{"compound": "Sr₂GaNbO₆", "space_group": "P2₁/c", "method": "ML-r2SCAN", "universal anisotropy": 0.087}
{"compound": "CaSn₂P₂", "space_group": "R-3m", "method": "ML-r2SCAN+rVV10", "universal anisotropy": 1.18}
{"compound": "SrYGa2", "space_group": "Amm2", "method": "ML-r2SCAN", "universal anisotropy": 0.45}
{"compound": "La2Zr2Zn3In10Au4", "space_group": "P4/mmm", "method": "ML-r2SCAN", "universal anisotropy": 0.162}
{"compound": "Sc₃Rh₂Au", "space_group": "P4/mmm", "method": "ML-r2SCAN", "universal anisotropy": 0.153}
{"compound": "TaNiRuPd", "space_group": "Pmmm", "method": "ML-r2SCAN", "universal anisotropy": 0.58}
{"compound": "ScCu(SO₄)(OH)", "space_group": "P2₁/m", "method": "ML-r2SCAN+rVV10", "universal anisotropy": 1.63}
{"compound": "Ga2SiTe5", "space_group": "Pnnm", "method": "ML-r2SCAN+rVV10", "universal anisotropy": 1.16}